Surrogate-model predictions for possibly hypothetical materials:

ML-r²SCAN predicts that a largely disordered lanthanum gate on a-ZrO₂ (remark: a learned potential made the glass) has a rigid work of separation of 4.24 J/m².

ML-r²SCAN predicts that Ta₄Ti₂Te₂N₃ (P2₁/m, no. 11) has a predicted VBM–CBM gap of 0.00 eV.

ML-r²SCAN predicts that LiCo₂Ga₉ (P6/mmm, no. 191) has a modulus of rigidity of 49 GPa.

ML-r2SCAN+rVV10 predicts that a stack of two Cu₂As₄Se₃Cl₂ monolayers (remark: this method failed a lab check) has an energy per unit area required to separate the layers of 0.334 J/m².

ML-HSE gives C₆H₁₀ClGe₃ (C2/c, no. 15) a predicted VBM–CBM gap of 4.30 eV.

ML-r²SCAN gives MgHfS₂ (P6₃/mmc, no. 194) a low-frequency dielectric constant of 18.2.

ML-r²SCAN gives BaMgZr₂Mn₂S₈ (Pmm2, no. 25) a modulus of rigidity of 28.0 GPa.

ML-r²SCAN predicts that gadolinium monosilicide on top of cadmium sulfide (10-10) has an areal energy density of the interface of -1.18 J/m².